Machine-learning estimates, not calculations

We ran estimated r2SCAN+rVV10 on cubic LaNi₂(110) grown on cubic CsBr(110) (remark: this method failed a lab check: work of separation) and found that its work of separation is 0.51 J/m².
When Cu(111) on B-ended ScB2(0001) (aluminium diboride structure) is calculated with estimated r2SCAN+rVV10 (remark: this method has passed no lab check, and failed one on pairs that react), the work of separation is 4.21 J/m².
We ran estimated r2SCAN+rVV10 on Cmcm ZrSi2(001) on Fm-3m Pd(111) and found that its work of separation is 4.25 J/m².
When monoclinic ZrTe₃(001) grown on tetragonal CuAlS₂(101) is calculated with estimated r2SCAN+rVV10 (remark: this method failed a lab check: work of separation), the work of separation is 0.31 J/m².
We ran estimated r2SCAN+rVV10 on orthorhombic IrGe(101) grown on orthorhombic Ag₂BaSnSe₄(010) (remark: this method failed a lab check: work of separation) and found that its work of separation is 1.26 J/m².
When rhombohedral Ti₈C₅(011̄5) grown on hexagonal Ti(101̄1) is calculated with estimated r2SCAN+rVV10, the work of separation is 4.37 J/m².
When cubic Ir(100) grown on hexagonal MoC(101̄0) is calculated with estimated r2SCAN+rVV10, the work of separation is 5.48 J/m².
When a film of Mo(110) on LaInO₃(010) (orthorhombic perovskite structure) is calculated with estimated r2SCAN+rVV10 (remark: this method failed a lab check: a work of adhesion's change between two substrates), the work of separation is 2.87 J/m².